Estimates, from a fitted model

For each compound: ML-estimated band gap [electron-volts]; ML-estimated atomic volume Ω [Å³ per atom]; ML-estimated Young's modulus [GPa]; ML-estimated characteristic Debye temperature [K]; ML-estimated rigidity modulus [GPa]
POsO | 1.66 12.22 370 519 156
Cl$_6$Cs$_2$GaNa | 5.31 28.2 28.3 197 11.3
HfS1.87Te0.13 | 1.32 23.2 62 230 26.0
TeBr4 | 2.41 35.4 14.6 113 5.6
KO$_4$PSn | 4.22 16.04 45.7 294 19.0
Ca$_{1.2}$Mg$_{0.8}$FeSbO$_6$ | 2.16 11.12 221 584 88
Cr$_{0.85}$Cu$_{0.15}$F$_3$ | 2.90 12.00 72 391 31.5
HoV0.6P1.4BiO8 | 2.92 13.00 120 381 46.5
Mn4As2Br3 | 2.16 23.5 38.4 190 14.8
LiGa(SnSe3)2 | 2.13 26.8 37.4 199 14.5
BaLi$_2$S$_4$Si | 4.22 21.6 57 315 23.3
Ce3MnAlS7 | 2.16 22.4 75 282 29.2
Fe$_{0.96}$Pb$_{0.04}$Cl$_3$ | 2.21 23.7 26.6 207 10.3
LuFe$_{0.995}$Ni$_{0.005}$O$_3$ | 2.01 11.07 229 450 86
AlAs$_{0.77}$Sb$_{0.23}$ | 1.75 24.0 96 361 39.2
KNZn | 1.34 17.17 93 365 37.1
Zn0.85Mg0.15S | 3.75 20.2 80 341 29.8
Rb$_{0.8}$K$_{0.2}$TbSe$_2$ | 2.92 30.3 57 217 23.2
LaCo$_{0.73}$Fe$_{0.27}$O$_3$ | 0.88 11.56 178 419 69
Y2MgMnO6 | 2.47 10.95 221 548 88
AgLiNb$_2$O$_6$ | 2.96 11.59 138 413 53
TbAsTe$_{0.85}$S$_{0.15}$ | 0.63 24.3 106 269 44.0
CaCuP$_{0.9}$As$_{0.1}$ | 1.60 18.63 126 403 53
Cs$_3$Bi$_{1.98}$Cd$_{0.02}$ | 0.33 51.0 14.7 94.7 5.7
CsY0.1Al0.9H4 | 5.03 18.44 18.7 216 7.7
Ba$_3$Bi$_9$Br$_5$O$_{14}$ | 2.45 20.2 60 203 23.9
BaCsF$_3$ (Pm$\bar{3}$m) | 9.84 23.4 43.6 226 16.8
In$_{0.25}$Sc$_{0.75}$Se | 0.71 23.1 81 268 32.2
NaNbO$_7$S$_2$ | 3.52 13.70 51 338 20.9
Si$_{0.36}$Ge$_{0.64}$ | 1.01 21.6 136 432 58
In$_2$Sb$_4$SnZn (I$\bar{4}$2m) | 0.26 32.5 58 220 23.1
CrCuS$_3$Tb | 1.21 18.08 101 310 41.2